A fitted model's guesses for possibly hypothetical materials (not calculations)

Crystal	Symmetry	System	Theory	Remark	Result
tetragonal Th2PbIr	I41/amd	-	ML-HSE06 hybrid DFT	-	estimated band gap 0.00 eV
orthorhombic Li5NCl2	Immm	(001) facet, from the bulk band edges	ML-HSE06 hybrid DFT	-	ionization potential 4.80 eV
interface of AlxGa1−xSb (x = 0.25) with In0.4375Al0.375Ga0.1875As0.75Sb0.25, pseudomorphic on AlSb(001)	-	-	ML-HSE06 with spin–orbit coupling	this method failed a lab check	electron barrier from the first layer into the second -0.53 eV
interface of InxAl1−xSb (x = 0.3125) with InxGa1−xAs (x = 0.9375), pseudomorphic on GaSb(001)	-	-	ML-HSE06 with spin–orbit coupling	this method failed a lab check	electron barrier from the first layer into the second -1.40 eV